Machine-learning estimates, not calculations

Crystal; Theory; Remark; Result
cubic YPt₂(110) grown on tetragonal TiAl₃(112); ML-predicted r²SCAN+rVV10; -; work of separation per unit area 3.41 J/m2
rhombohedral La₄Ti₃O₁₂(0001) grown on tetragonal NiF₂(101); ML-predicted r²SCAN+rVV10; -; work of separation per unit area 1.03 J/m2
Sc(0001) on top of TaSi₂(112̄1); ML-predicted r²SCAN+rVV10; this method has passed no lab check, and failed one on pairs that react; interface separation energy 3.93 J/m2
cubic Ag(110) grown on tetragonal Mo₂N(001); ML-predicted r²SCAN+rVV10; -; work of separation per unit area 2.2 J/m2